Estimates for ideal, clean interfaces

When Mg(10-10) on ZrSe3(001) is calculated with estimated r²SCAN+rVV10 (remark: this method failed a lab check: work of separation), the ideal work of separation is 0.98 J m-2.